Estimates, from a fitted model

# ML-estimated volume per atom [Å³]; ML-estimated Debye temperature θ_D [kelvin]; ML-estimated bulk modulus K [GPa]; ML-estimated enthalpy of formation from the elements [eV/atom]
KBe3InBr4Cl6 = 27.3 159 12.8 -1.54
Na6PbS5 = 23.5 252 26.0 -1.05
NiH4O6SN2Cl2 = 12.25 292 21.0 -0.75
KMn2Sb2 = 27.6 178 26.2 -0.34
EuH14C14Cl4O6 = 12.21 251 14.0 -0.52
ZrBiAu = 22.4 191 101 -0.48
Na2GaPb = 26.5 184 26.6 -0.21
BiH6O5BrCl4 = 16.12 179 15.5 -0.72
NaNdSe2 = 27.0 239 38.6 -1.90
NaMg2HSe2O7 = 12.31 420 55 -1.82
GeH6C2O = 10.92 244 7.6 -0.32
YbAg3 = 20.4 186 72 -0.22
FeH5CPF2O2 = 9.92 358 27.5 -1.23
C4H2CrO4V = 12.54 409 43.3 -1.00
yttrium chromate(VI) (#167) = 16.49 328 39.2 -2.41
TlMnGa2P3H4O14 = 11.27 404 64 -2.04
HfGeO3 = 14.45 338 70 -2.78
H5CrC2SN6Cl = 12.06 303 19.9 -0.11
Na2FeRhC5N6 = 16.24 301 33.7 -0.07
Sc2Mn3Cu2Se2O5 = 13.65 327 98 -2.06
Ag2P2H10C4SO7 = 10.69 258 19.1 -0.77
Ga2CuS4 = 19.81 306 60 -0.78
K6Mo4Se2O21 = 16.35 259 26.5 -1.87
Cu2SbH7PbO9 = 9.76 366 53 -1.10
Sr5La8Zn4O21 = 14.76 389 115 -3.19
Rb4Mg3F10 = 14.91 405 58 -3.51
Ga4CN3O = 12.27 551 159 -0.86
NaLiSeF4 = 14.04 301 27.8 -2.34
LaAl3Sn2 = 23.9 297 67 -0.40
ScTi3.4Hf0.6N5 = 10.18 750 268 -1.89
NdSi2Te2 = 26.7 226 42.1 -0.81
TbIO = 24.0 204 40.7 -3.00